All results below come from a machine-learned surrogate that estimates what the named method would give; none is a calculation or measurement. Some random noise has been added.

Within the ML-estimated HSE06 approximation, the pair binding energy (energy of the isolated neutral defects minus that of the neutral pair) for Al at an interstitial site and interstitial F side by side in WS2 (P63/mmc) takes the value 2.5 eV.
The table lists the ML-estimated HSE06 defect binding energy (pair and separate parts all uncharged, positive means bound) for an extra Hf atom between lattice sites immediately neighbouring Co at an interstitial site in zinc-blende InP as 1.5 eV.
Going by ML-estimated HSE06, the binding energy (separated minus paired, all defects neutral) for the 1NN complex of a single Pd interstitial with substitutional C on the Sb site in GaSb (F-43m) should be about 0.57 eV.
According to ML-estimated HSE06, the neutral complex binding energy for substitutional Sb on the Se site and Te on the Se sublattice side by side in WSe2 (P63/mmc) equals about 0.4 eV.
For the nearest-neighbour pair of the V_Ge defect and the Pt_Ge substitutional defect in GeO2 (P3121), we find the ML-estimated HSE06 pair stabilization energy (energy saved by combining two neutral defects into a neutral complex) to be 4.4 eV.
For the 1NN complex of the Sc-on-In substitution with the Nb_i defect in InGaAs2 (P-4m2), the ML-estimated HSE06 binding energy (cost of moving the two defects far apart, all species neutral) is 0.3 eV.
The ML-estimated HSE06 neutral binding energy (referenced to the two isolated neutral defects, positive if pairing is favoured) for the nearest-neighbour configuration of the Zn monovacancy and La at a site normally held by Zn in wurtzite ZnO is about 3.05 eV.
If ML-estimated HSE06 is used for the first-neighbour pair formed by an interstitial C atom and Ni on the Ti sublattice in TiO2 (I41/amd), the resulting pair stabilization energy (energy saved by combining two neutral defects into a neutral complex) is 1.8 eV.
For reference, the ML-estimated HSE06 complex binding energy (sum of the two neutral formation energies minus that of the neutral pair) for substitutional P on the Se site directly beside the Pt adatom in monolayer WSe2 is 2.3 eV.
In the ML-estimated HSE06 description of the first-neighbour pair formed by Ca on the Be sublattice and an extra Pd atom between lattice sites in wurtzite BeO, the binding energy (separated minus paired, all defects neutral) is 0.7 eV.
The ML-estimated HSE06 functional places the pair binding energy (neutral charge states, negative if unbound) for a complex of Se at a site normally held by As and the Sb_B substitutional defect at nearest-neighbour separation in BAs (F-43m) at 0.66 eV.
